## YZn12 deposited on GaSb(100)
ML-r2SCAN with HSE06 band edges results
remark: this method failed a lab check
n-type barrier height: 0.28 eV

## Nb3Ge on InGaAs2(001)
ML-r2SCAN with HSE06 band edges results
remark: this method failed a lab check
n-type barrier height: -0.03 eV

## NiSi2 deposited on SiGe(110)
ML-r2SCAN with HSE06 band edges results
remark: this method failed a lab check
n-type barrier height: 0.66 eV

## NbSi2 deposited on β-Ga2O3(100)
ML-r2SCAN with HSE06 band edges results
remark: this method failed a lab check
n-type barrier height: 0.41 eV

## MnAs deposited on GaN(000-1)
ML-r2SCAN with HSE06 band edges results
remark: this method failed a lab check
n-type barrier height: 0.93 eV

## FeSn deposited on SiGe(100)
ML-r2SCAN with HSE06 band edges results
remark: this method failed a lab check
n-type barrier height: 0.66 eV

## Sc3FeC4 deposited on CdSe(0001)
ML-r2SCAN with HSE06 band edges results
remark: this method failed a lab check
n-type barrier height: -0.50 eV

## PtBi deposited on SiGe(100)
ML-r2SCAN with HSE06 band edges results
remark: this method failed a lab check
n-type barrier height: 0.83 eV

## Ti3Au deposited on 4H-SiC(000-1)
ML-r2SCAN with HSE06 band edges results
remark: this method failed a lab check
n-type barrier height: 1.04 eV

## Cu3Se2 deposited on F-terminated diamond(110)
ML-r2SCAN with HSE06 band edges results
remark: this method failed a lab check
n-type barrier height: 1.06 eV

## Hf5Ga3 on GaAs(110)
ML-r2SCAN with HSE06 band edges results
remark: this method failed a lab check
n-type barrier height: 0.45 eV

## Ta2Se deposited on Ge(100)
ML-r2SCAN with HSE06 band edges results
remark: this method failed a lab check
n-type barrier height: 0.54 eV

## HfAl3 deposited on CdSe(0001)
ML-r2SCAN with HSE06 band edges results
remark: this method failed a lab check
n-type barrier height: -0.49 eV

## VNi3 deposited on Ge(111)
ML-r2SCAN with HSE06 band edges results
remark: this method failed a lab check
n-type barrier height: 0.60 eV

## ErS on β-Ga2O3(100)
ML-r2SCAN with HSE06 band edges results
remark: this method failed a lab check; 4f levels left out
n-type barrier height: 0.07 eV

## ErH2 on CdZnTe2(110)
ML-r2SCAN with HSE06 band edges results
remark: this method failed a lab check; 4f levels left out
n-type barrier height: 0.23 eV

## LaPt5 deposited on diamond(100)
ML-r2SCAN with HSE06 band edges results
remark: this method failed a lab check
n-type barrier height: 4.32 eV

## MgRh deposited on 6H-SiC(000-1)
ML-r2SCAN with HSE06 band edges results
remark: this method failed a lab check
n-type barrier height: 1.52 eV

## MoIr deposited on InGaAs2(001)
ML-r2SCAN with HSE06 band edges results
remark: this method failed a lab check
n-type barrier height: -0.02 eV

## YC2 deposited on Ge(100)
ML-r2SCAN with HSE06 band edges results
remark: this method failed a lab check
n-type barrier height: 0.39 eV

## ScSe on CdS(10-10)
ML-r2SCAN with HSE06 band edges results
remark: this method failed a lab check
n-type barrier height: 0.02 eV

## V2Ga5 deposited on H-terminated diamond(111)
ML-r2SCAN with HSE06 band edges results
remark: this method failed a lab check
n-type barrier height: 4.82 eV

## ZrNi2Ga on 4H-SiC(0001)
ML-r2SCAN with HSE06 band edges results
remark: this method failed a lab check
n-type barrier height: 1.05 eV

## Ti2AlN on N-terminated diamond(001)
ML-r2SCAN with HSE06 band edges results
remark: this method failed a lab check
n-type barrier height: 3.47 eV